crystal	functional	unrelaxed work of separation [J/m²]
Td-MoTe₂/monolayer BiOBr	ML-r2SCAN+rVV10	0.21
IrO₂(110)/monolayer antimonene	ML-r2SCAN+rVV10	2.43